{"compound": "interface of MgTe with CdTe0.9375S0.0625 on a (001) MgTe substrate", "method": "ML-HSE06 + spin-orbit coupling", "remark": "this method failed a lab check", "VBO (MgTe relative to CdS0.0625Te0.9375) [eV]": -0.7}
{"compound": "monoclinic Nb20Pt3Ga7", "space_group": "Pm, monoclinic", "method": "ML-r2SCAN", "incompressibility [GPa]": 188}
{"compound": "rhombohedral Sr3CdPdO6", "space_group": "R-3c, rhombohedral", "method": "ML-r2SCAN", "incompressibility [GPa]": 115}
{"compound": "interface of β-Al2O3 with β-Ga0.75Al1.25O3 on a (010) β-AlGaO3 substrate", "method": "an ML model of a dielectric-dependent hybrid + spin-orbit coupling", "remark": "this method failed a lab check", "CBO (β-Al1.25Ga0.75O3 relative to β-Al2O3) [eV]": -0.7}
{"compound": "tetragonal Nb3P(110) slab", "space_group": "P4_2/n, tetragonal", "method": "ML-r2SCAN", "workfunction [eV]": 3.5}
{"compound": "amorphous Si72Sr28 oxynitride with 40% N", "method": "ML-r2SCAN", "remark": "a learned potential made the glass", "estimated bandgap with tail states [eV]": 3.3}
{"compound": "cubic Sr2MnH6", "space_group": "Fm-3m, cubic", "method": "ML-r2SCAN, quasi-harmonic to first order", "mean linear thermal expansion coefficient at 300 K from r2SCAN [ppm/°C]": 18}
{"compound": "monoclinic Al2RuSn3Ta2O16", "space_group": "P2, monoclinic", "method": "ML-HSE06", "estimated band gap Eg [eV]": 2.2}
{"compound": "amorphous Ge25Ga10Si13Se52", "method": "an ML model of a learned potential", "specific mass [g/cm^3]": 4.2}
{"compound": "amorphous Fe51Co17Zr19Si13", "method": "ML-r2SCAN", "remark": "a learned potential made the glass", "gravimetric density [g/cm^3]": 7.2}
{"compound": "rhombohedral Na4NiRuO6", "space_group": "R3m, rhombohedral", "method": "ML-r2SCAN+U", "estimated band gap Eg [eV]": 0.4}
{"compound": "Ba3Fe2O5Se", "space_group": "P4/mmm", "system": "Ba migration by the interstitial mechanism, charge: 2, path: the easiest", "method": "ML-r2SCAN on a learned potential's paths", "migration energy barrier [eV]": 0.5}